# Properties predicted by machine learning for possibly hypothetical materials

| Crystal | Space group | System | Functional | Surface energy [J/m^2] |
|---|---|---|---|---|
| Y2PtCuAl4(110) surface | No. 38 | - | ML-r2SCAN meta-GGA | 1.6 |
| Ba4SrAl5Sn | P-6m2 | (30-31) surface | ML-r2SCAN meta-GGA | 0.6 |
| Ni5Bi4(13-2) surface | No. 12 | - | ML-r2SCAN+rVV10 | 0.8 |
| BeZn12Ni19Ge7(210) surface | No. 227 | - | ML-r2SCAN meta-GGA | 1.6 |
| MgAuAl(110) surface | No. 226 | - | ML-r2SCAN meta-GGA | 1.1 |
| YAgSe2 | P-421m | (101) surface | ML-r2SCAN meta-GGA | 0.5 |
| NdPd2Ge(201) surface | No. 62 | - | ML-r2SCAN meta-GGA | 1.2 |
| CeAl2N3 | Cmc21 | (010) surface | ML-r2SCAN meta-GGA | 1.6 |